Q: What does ML-DFT-r2SCAN give for HfNbN2 (P-3m1, no. 164)?
A: The ε2^inter(2 eV) is 14.3.

Task: estimate the ML-r²SCAN+rVV10 result for La6ScS5 (C2/m).
Answer: stiffness matrix element C33 109 GPa